Estimated by a model fitted to DFT

According to ML-estimated HSE06, the Zn_C substitutional defect paired with one C atom in an interstitial position at nearest-neighbour distance in 4H-SiC has an energy gain upon Zn_C(-1) + C_i(+1) → Zn_C–C_i(0) of 3.1 eV.

At the ML-predicted HSE06 level, Ta on Mo's site next to interstitial Mo in molybdenite (MoS2) in P63/mmc shows a pair binding energy (Ta_Mo(-1) + Mo_i(+2) → Ta_Mo–Mo_i(+1)) of 1.1 eV.

At the ML-predicted HSE06 level, the nearest-neighbour pair of Lu at a site normally held by Zr and one Li atom in place of a host Zr atom in Hf0.5Zr0.5O2 in hafnia's polar orthorhombic form, with Hf and Zr in alternate (001) planes shows a reaction energy gain for Li_Zr(0) + Lu_Zr(-1) → Li_Zr–Lu_Zr(-1) of 0.59 eV.

At the ML-predicted HSE06 level, C on P's site next to interstitial In in zinc-blende InP in F-43m shows a binding energy when E_F lies at the conduction band's bottom of 0.87 eV.

At the ML-predicted HSE06 level, the Se-on-O substitution next to a single Y atom replacing La in hexagonal La2O3 shows a neutral complex dissociation energy of 0.36 eV.

According to ML-HSE06, a complex of I substituting for O and Y occupying one Ge site at nearest-neighbour separation in α-quartz GeO2 in P3121 has a complex binding energy, I_O(+1) + Y_Ge(0) → I_O–Y_Ge(+1) of 1.81 eV.

According to ML-HSE06, the N interstitial and one Sn atom in place of a host Hf atom on neighbouring sites in monoclinic HfO2 in P21/c has a binding energy with the Fermi level at the conduction band's bottom of -0.76 eV.

According to estimated HSE06, the P_Si-Zn_Si pair in zinc-blende SiGe in F-43m (an ordered alloy) has a stabilization energy of the pair in P_Si(+1) + Zn_Si(-1) → P_Si–Zn_Si(0) of 0.4 eV.

At the ML-estimated HSE06 level, substitutional In on the Si site paired with the C-on-O substitution at nearest-neighbour distance in orthorhombic Si2N2O shows a binding energy of the complex formed via C_O(0) + In_Si(0) → C_O–In_Si(0) of 1.61 eV.

At the ML-HSE06 level, the Y-on-Ga substitution next to the Sc_Ga substitutional defect in InGaZnO4 in P2/m (an ordered alloy) shows a pair binding energy at total charge 0 of 0.05 eV.

At the ML-HSE06 level, a complex of I in place of one Te atom and a N atom occupying a Te site in zinc-blende CdTe in F-43m shows a binding energy (positive if they attract) (between neutral defects) of 1.89 eV.

At the estimated HSE06 level, Al on Si's site next to Sc on Hf's site in hafnon, HfSiO4 shows a pair binding energy at total charge -2 of -0.37 eV.